In2Ga2AsP2N (space group P-1), O on N's site, in the growth that favours it most | ML-r2SCAN+rVV10 with HSE06 band edges (remark: further charges may be stable) | formation energy ΔE_f with the Fermi level at the center of the bandgap: 0.42 eV
Ga₂MgSiAs₄ (space group I4̄), Mg-site Cu (CuMg), under the most favorable growth conditions for the defect | ML-r2SCAN with HSE06 band edges (remark: further charges may be stable) | formation energy ΔE_f with the Fermi level at the center of the bandgap: 0.15 eV
PaScRa₂O₆ (space group Fm3̄m), Ra-site Si (SiRa), under the most favorable growth conditions for the defect | ML-r2SCAN with HSE06 band edges (remark: further charges may be stable) | formation energy ΔE_f with the Fermi level at the center of the bandgap: 2.76 eV
Zn₁₅SrS₁₆ (space group Pc), vacant S site (VS), under the most favorable growth conditions for the defect | ML-r2SCAN with HSE06 band edges (remark: further charges may be stable) | formation energy ΔE_f with the Fermi level at the center of the bandgap: 1.72 eV
In₄Na₃K₂I₉ (space group I4/mmm), H in an interstitial position (Hᵢ) | an ML model of the study of a defect (r2SCAN+rVV10, against HSE06's band edges) (remark: further charges may be stable) | defect formation energy E_f (E_F at midgap, most favorable chemical potentials): 1.45 eV
BiPdY (space group F4̄3m), Bi-site Mg (MgBi), under the most favorable growth conditions for the defect | ML-r2SCAN with HSE06 band edges (remark: further charges may be stable) | formation energy ΔE_f with the Fermi level at the center of the bandgap: 1.17 eV
Sr₃O₅C (space group I4/mcm), vacant Sr site (VSr), under the most favorable growth conditions for the defect | ML-r2SCAN with HSE06 band edges (remark: further charges may be stable) | formation energy ΔE_f with the Fermi level at the center of the bandgap: -0.73 eV
Al₄Y₂Sr₆O₁₅ (space group C2), Y-site Zr (ZrY), under the most favorable growth conditions for the defect | ML-r2SCAN with HSE06 band edges (remark: further charges may be stable) | formation energy ΔE_f with the Fermi level at the center of the bandgap: -1.02 eV